Estimated by a model fitted to DFT

Compound, Space group, Case, Method, Remark, Result
MgO, Fm-3m, "Fe migration by the vacancy mechanism, rock-salt, on Mg's site, paired with a vacancy of Mg, charge -1", surrogate HSE06, -, energy barrier for diffusion (excluding formation) 2.17 eV
NiSi, Pnma, "vacancy-assisted Ag on Si sites (with V_Si), orthorhombic", ML-predicted r2SCAN, -, migration barrier 1.8 eV
h-BN, -, Fe_i-Fe_i complex, estimated HSE06, -, binding energy (positive if they attract) (between neutral defects) 1.22 eV
α-quartz SiO2, -, Ag_Si-N_O pair, ML-HSE06, shallow levels aren't counted, transition level above valence band (0/-1) 2.48 eV
ZnTe, -, "+3 state of Cr_int, zinc-blende", ML-estimated r2SCAN, -, energy barrier for diffusion (excluding formation) 1.15 eV
α-Al2O3, R-3c, Ga on Al's site next to Se on O's site, ML-estimated HSE06, -, binding energy (positive if they attract) (Ga_Al(0) + Se_O(+2) → Ga_Al–Se_O(+2)) 0.3 eV
wurtzite BeO, -, complex of Zn on the Be site and a Li atom at an interstitial site, ML-estimated HSE06, shallow levels aren't counted, depth of the +1/-1 level below the CBM 2.42 eV
monoclinic HfO2, P21/c, Sr at a Hf site beside Ba substituting for Hf, estimated HSE06, -, charge-conserving binding energy for Ba_Hf(0) + Sr_Hf(0) → Ba_Hf–Sr_Hf(0) 1.71 eV
ZrO2, P42/nmc, "S migration by the interstitial mechanism, tetragonal, charge +2", ML-estimated r2SCAN, -, rate-limiting migration barrier 1.36 eV
In2O3, -, "interstitial Ge atom with charge +4, bixbyite", surrogate r2SCAN, -, migration barrier 1.34 eV
hexagonal GaN, -, complex of sulfur in place of one nitrogen atom and interstitial potassium, estimated HSE06, -, defect-pair binding energy for S_N(+1) + K_i(+1) → S_N–K_i(+2) -0.45 eV
YOF, -, "Ti in interstitial configuration, q = +4, rhombohedral", ML-r2SCAN, -, energy barrier for diffusion (excluding formation) 2.02 eV